Surrogate-model predictions for possibly hypothetical materials (not calculations).

With ML-r2SCAN with HSE06's shift, we obtain for a-Ta2O5–HfO2–La2O3 (50.4 mol% Ta2O5, 42.5 mol% HfO2, 7.1 mol% La2O3) (remark: a learned potential made the glass; this method failed a lab check) an estimated E_Tauc of 4.8 eV.

Calculations on Sr4SiAs4(001) [P4_2/nmc] (from the bulk band edges) with ML-r2SCAN+rVV10 yield a VBM depth below vacuum of 3.4 eV.

Calculations on Pnma YF3(010) on C2/m As2Te3(001), fit 2 with ML-r2SCAN+rVV10 with HSE06 band edges yield a VBM of YF3 relative to As2Te3 of -5.8 eV.

Calculations on the (11-20) surface of Hf2TaWC4 [P63/mmc] with an ML model of the study of adsorption in HSE06 (starting from r2SCAN's structures) yield a DFT-HSE06 adsorption energy of atomic hydrogen of -1.1 eV.

Calculations on a Ni_Cu center in stannite-type Cu2CdGeTe4 with ML-HSE06 (remark: further charges may be stable) yield an ε(1+/0) − Ev of 0.2 eV.

With ML-r2SCAN, we obtain for CaIn2Te2(112) [I4/mmm] a surface energy γ of 0.2 J/m^2.

Calculations on HfCuGa5(212) [P4/mmm] with ML-RPBE yield a DFT-RPBE adsorption energy E_ads of Cl of -1.1 eV.

Calculations on ScAu2 [Imma] with ML-r2SCAN yield a plasma frequency ωp of 4.6 eV.

With ML-r2SCAN, we obtain for ordered TiPtAl0.5In0.5 [I-42d] (remark: without LO-TO splitting) a maximum zone-center phonon frequency (no LO-TO splitting) of 332 cm-1.

With ML-r2SCAN, we obtain for VMoLi6 [P6322] a compression modulus of 31 GPa.

With ML-r2SCAN+rVV10 with HSE06 band edges, we obtain for 1L Bi2Te3 supported on PtTe2 (remark: this method failed a lab check) an electron barrier height of -0.6 eV.

With ML-r2SCAN, we obtain for amorphous W43Zr36B21 alloy (at.%) (remark: a learned potential made the glass) a mass density of 11.5 g/cm³.

Calculations on La2AlN3(010) [C2/c] with ML-r2SCAN yield a surface energy γ of 1.1 J/m^2.

Calculations on the Ca2GeO4 (101)/SnNb2O6 (100) heterojunction with ML-r2SCAN+rVV10 with HSE06 band edges yield a VBM of Ca2GeO4 relative to SnNb2O6 of -1.8 eV.

Calculations on a-Ga15As85 (at.%) with ML-HSE06 (remark: a learned potential made the glass) yield an estimated energy gap excluding band tails of 1.8 eV.

With ML-r2SCAN, we obtain for Zr3Ca on amorphous ZrO2 with 4.5 O/nm² between them (remark: a learned potential made the glass) an unrelaxed work of separation of 3.7 J/m^2.